Estimates from a network trained on simulations for known or invented materials (not simulated directly):

BiZnAlS4 (space group P2_1/c, #14), at T = 300 K
functional: ML-r2SCAN+rVV10
isotopically pure lattice thermal conductivity: 1.8 W/(m K)

KSrAs (space group P4/nmm, #129)
functional: ML-r2SCAN+rVV10
mean lattice thermal conductivity with one isotope of each element at 300 K by the Boltzmann equation in r2SCAN: 1.3 W/(m K)

K4CaI3Cl3 (space group P63mc)
functional: ML-r2SCAN+rVV10
mean lattice thermal conductivity with one isotope of each element at 300 K by the Boltzmann equation in r2SCAN: 0.5 W/(m K)

Cu2Ge2Te3S (space group P2/c, #13)
functional: ML-DFT-r2SCAN
mean lattice thermal conductivity with one isotope of each element at 300 K by the Boltzmann equation in r2SCAN: 1.5 W/(m K)